Machine-learning estimates, not calculations

Within ML-predicted HSE06, the O self-interstitial paired with a Ta atom occupying a Zr lattice site (Oᵢ–Ta_{Zr}) in Hf1 O4 Zr1 in Pc (ordered arrangement of the alloy atoms) (remark: shallow levels aren't counted) is found to have an E(3-/2-) - E_VBM of 5.11 eV. Within ML-HSE06, Nb on Hf's site next to P on Hf's site in monoclinic HfO2 in P21/c (remark: shallow levels aren't counted) is found to have an E(4-/2-) - E_VBM of 5.2 eV. Within surrogate HSE06, the O self-interstitial paired with a Lu atom occupying a Si lattice site (Oᵢ–Lu_{Si}) in α-quartz SiO₂ (remark: shallow levels aren't counted) is found to have an E(-/0) - E_VBM of 2.82 eV. Within ML-predicted HSE06, a W atom occupying a Ga lattice site paired with a Mn atom occupying a Ga lattice site (WGa–MnGa) in wurtzite GaN in P6₃mc (remark: shallow levels aren't counted) is found to have an E(2+/3+) - E_VBM of 0.5 eV. Within estimated HSE06, a S atom occupying a C lattice site paired with an As atom occupying a Si lattice site (SC–AsSi) in 4H-SiC in P6₃mc (remark: shallow levels aren't counted) is found to have an E(2+/3+) - E_VBM of 1.29 eV. Within ML-estimated HSE06, a Sn atom occupying an Al lattice site paired with a Ca atom occupying an Al lattice site (SnAl–CaAl) in wurtzite AlN (remark: shallow levels aren't counted) is found to have an E(0/+) - E_VBM of 0.66 eV.